Machine-learning estimates, not calculations

According to ML-HSE06, the 1NN complex of one K atom in an interstitial position with a single B atom replacing Hf in ferroelectric orthorhombic HfO2 (remark: shallow levels aren't counted) has an energy of the -1/-2 transition above the valence band top of 5.2 eV.
At the ML-HSE06 level, the Te_Si substitutional defect in the first coordination shell of a single Ni interstitial in 4H-SiC (remark: shallow levels aren't counted) shows a 0/-1 level below the conduction band minimum of 0.22 eV.